Estimated by a model fitted to DFT

With ML-estimated r2SCAN+rVV10, we obtain for Zn(0001) on Si2N2O(010) (sinoite structure) (remark: this method failed its lab check) a separation work of 1.2 J/m^2. With ML-estimated r2SCAN+rVV10, we obtain for γ′-Cu3Al (100) deposited on cubic TbHg (111) an ideal work of separation (W_sep) of 2.3 J/m^2. Calculations on tetragonal Na2HgO2 (001) deposited on tetragonal SrHCl (001) with ML-estimated r2SCAN+rVV10 yield an ideal work of separation (W_sep) of 0.2 J/m^2. Calculations on Pm-3m YB6(111) on Pm-3m ScAl3(111) with ML-estimated r2SCAN+rVV10 yield an ideal work of separation (W_sep) of 3 J/m^2. With ML-estimated r2SCAN+rVV10, we obtain for hexagonal Hf (10-11) deposited on hexagonal Pd2Ge (11-21) an ideal work of separation (W_sep) of 3.9 J/m^2. Calculations on Fm-3m Ir(100) on R-3c LaAlO3(01-12) with ML-estimated r2SCAN+rVV10 (remark: this method failed a lab check: work of separation) yield an ideal work of separation (W_sep) of 1.7 J/m^2. With ML-estimated r2SCAN+rVV10, we obtain for hexagonal Co (10-10) deposited on cubic MgAu (110) an ideal work of separation (W_sep) of 2.7 J/m^2. Calculations on orthorhombic Pd7Se4 (110) deposited on monoclinic Ni3Sn4 (100) with ML-estimated r2SCAN+rVV10 yield an ideal work of separation (W_sep) of 3 J/m^2.